Estimated by a model fitted to DFT

## monoclinic HfO2, interstitial Li atom paired with an interstitial H atom at nearest-neighbour distance
estimated HSE06 results
neutral complex dissociation energy: 3.36 eV

## alpha-Al2O3 in R-3c, interstitial Ni next to an extra, interstitial Ni atom
surrogate HSE06 results
reaction energy gain for Ni_i(+1) + Ni_i(+1) → Ni_i–Ni_i(+2): -0.04 eV